Rough figures, taken from calculations and perturbed at random.

Applied to the (Ge_{Al} + Zr_{Al}) complex in aluminium nitride (AlN), approximate HSE06 gives the binding energy (positive if they attract) (between neutral defects) as about 1.8 eV.
Method: approximate HSE06; property: transition level above valence band (-3/-4); structure: a vacancy of Zn next to a vacancy of Zn in InGaZnO4 (P2/m, an ordered alloy) (remark: v_Zn–v_Zn(-4) may not be converged; v_Zn–v_Zn can rearrange into a lower defect); value: about 1.7 eV.
Approximate r2SCAN+rVV10 with HSE06 band edges predicts the conduction offset (film less substrate) for cubic GaN(100)/rock-salt LiF(100) to be -2.54 eV.
The short answer is that the approximate r2SCAN transition level above valence band (-1/-2) for the (Be_{Al} + Be_{Al}) complex in aluminium arsenide (AlAs) is 0.2 eV.
The table lists the approximate r2SCAN vacancy formation energy for Ga migration by the vacancy mechanism in Mo (Im-3m, bcc, on Mo's site, paired with a vacancy of Mo) as 2.83 eV.
We consider the (F_{O} + N_{O}) complex in cubic yttrium(III) oxide, for which the approximate HSE06 transition level above valence band (0/-2) is about 5.40 eV.
The energy relative to the main interface site (as an interstitial, in the interior of Si0.5Ge0.5) obtained with approximate r2SCAN for an interstitial oxygen impurity at the film-substrate interface of Si0.5Ge0.5 on Si(001) (1.69×10¹⁴ cm⁻²) (remark: the alloy is an ordered stand-in) is -0.1 eV.
As for F on O's site next to a vacancy of Ge in rutile GeO2 (P42/mnm) (remark: F_O–v_Ge(+1) can rearrange into a lower defect; the host may rearrange around F_O–v_Ge(+1); F_O–v_Ge can rearrange into a lower defect; v_Ge(0) can rearrange into a lower defect; the host may rearrange around v_Ge(0); v_Ge can rearrange into a lower defect), the binding energy (positive if they attract) (F_O(+1) + v_Ge(0) → F_O–v_Ge(+1)) with approximate PBE0 comes out at 1.44 eV.
Q: What is the approximate HSE06 segregation energy (from the interior of Ge) for interstitial hydrogen at the interface of germanium grown on (001)-oriented Si0.25Ge0.75 (1.59×10¹⁴ cm⁻²) (remark: the alloy is an ordered stand-in)? A: about 0.0 eV.
In the approximate r2SCAN description of the (S_{O} + Sr_{Hf}) complex in baddeleyite-type hafnium dioxide, the transition level above valence band (+2/0) is about 0.8 eV.
Estimated segregation energy (from the interior of In0.25Ga0.75As) for Sc in place of Ga or In at the interface of In0.25Ga0.75As on GaAs(001) (1.56×10¹⁴ per cm²) (approximate HSE06): 0.1 eV.
Approximate HSE06 transition level above valence band (+8/+4) for S on O's site next to Si on Hf's site in monoclinic HfO2 (P21/c) (remark: the host may rearrange around S_O–Si_Hf(+8); S_O–Si_Hf(+8) may not be converged; S_O–Si_Hf(+4) has rearranged away from the named sites; a level of S_O–Si_Hf may be missing): 0.63 eV.
The short answer is that the approximate HSE06+SOC electron barrier from the first layer into the second for the interface of InAs0.125P0.875 with In0.375Ga0.625As, coherently strained to (001)-oriented InP is about -0.4 eV.
For migration of the Nb_{Al}–Va_{Al} pair in aluminium (Al), approximate r2SCAN gives the vacancy formation energy as 0.64 eV.
Applied to hafnium diffusing interstitially in zinc(II) sulfide (ZnS) (F-43m, zinc-blende, charge state +4) (remark: In r2SCAN a form with the displaced host atom further from the guest, or the host further rearranged, lies up to 0.3 eV below the lowest compact form), approximate r2SCAN gives the migration barrier (in all three dimensions) as 0.99 eV.
In the case of the interface of Al0.5Ga0.5As on GaAs(001), the valence band offset (Al0.5Ga0.5As less GaAs) from approximate HSE06 is -0.42 eV.
Approximate r2SCAN | migration of the Cr_{Ni}–Va_{Ni} pair in nickel monosilicide (NiSi) (Pnma, orthorhombic) | top of the highest hop in which the guest moves | about 1.6 eV
